A fitted model's guesses for known or invented materials (not simulated directly).

We ran ML-r2SCAN+rVV10 on glassy sodium-antimony-tellurium (22 at.% Na, 28 at.% Sb and 50 at.% Te) (remark: a learned potential made the glass) and found that its mean nearest-neighbour bond distance is 2.852 Å.
When amorphous As40Te42S18 is calculated with ML-r2SCAN+rVV10 (remark: a learned potential made the glass), the mean nearest-neighbour bond distance is 2.549 Å.
When melt-quenched amorphous cobalt-lanthanum-phosphorus (73 at.% Co, 13 at.% La and 14 at.% P) is calculated with ML-r2SCAN (remark: a learned potential made the glass), the mean nearest-neighbour bond distance is 2.673 Å.
We ran ML-r2SCAN+rVV10 on amorphous Y40Si35Fe19B6 oxide (remark: a learned potential made the glass) and found that its mean nearest-neighbour bond distance is 2.050 Å.
When amorphous Fe39Co44Zr17 is calculated with ML-r2SCAN (remark: a learned potential made the glass), the mean nearest-neighbour bond distance is 2.666 Å.
When glassy (Hf₀.₅₉Sn₀.₄₁)O₂ is calculated with ML-r2SCAN+rVV10 (remark: a learned potential made the glass), the mean nearest-neighbour bond distance is 2.096 Å.
We ran ML-r2SCAN+rVV10 on amorphous In10P6S84 (remark: a learned potential made the glass) and found that its mean nearest-neighbour bond distance is 2.246 Å.
When glassy La-Al-Hf-Zr-O (cation ratio La:Al:Hf:Zr = 67:21:6:6) is calculated with ML-r2SCAN+rVV10 (remark: a learned potential made the glass), the mean nearest-neighbour bond distance is 2.337 Å.
When glassy Si-W-O (cation ratio Si:W = 74:26) is calculated with ML-r2SCAN+rVV10 (remark: a learned potential made the glass), the mean nearest-neighbour bond distance is 1.713 Å.
When glassy Si₃₂.₈₁La₂.₈₈Zr₀.₃₆O₅₀.₅₂N₁₃.₄₃ is calculated with ML-r2SCAN+rVV10 (remark: a learned potential made the glass), the mean nearest-neighbour bond distance is 1.766 Å.
We ran ML-r2SCAN+rVV10 on amorphous Zr78Zn12Nb6Se4 oxide (remark: a learned potential made the glass) and found that its mean nearest-neighbour bond distance is 2.103 Å.
We ran ML-r2SCAN on melt-quenched amorphous sodium-nickel (57 at.% Na and 43 at.% Ni) (remark: a learned potential made the glass) and found that its mean nearest-neighbour bond distance is 3.093 Å.
We ran ML-r2SCAN+rVV10 on glassy tantalum-tin-selenium (36 at.% Ta, 24 at.% Sn and 40 at.% Se) (remark: a learned potential made the glass) and found that its mean nearest-neighbour bond distance is 2.719 Å.
We ran ML-r2SCAN+rVV10 on glassy tin-germanium-selenium (2 at.% Sn, 28 at.% Ge and 70 at.% Se) (remark: a learned potential made the glass) and found that its mean nearest-neighbour bond distance is 2.390 Å.
We ran ML-r2SCAN+rVV10 on glassy ITO (In:Sn = 96:4) (remark: a learned potential made the glass) and found that its mean nearest-neighbour bond distance is 2.158 Å.
When amorphous Se53Zn25Ag22 oxide is calculated with ML-r2SCAN+rVV10 (remark: a learned potential made the glass), the mean nearest-neighbour bond distance is 2.046 Å.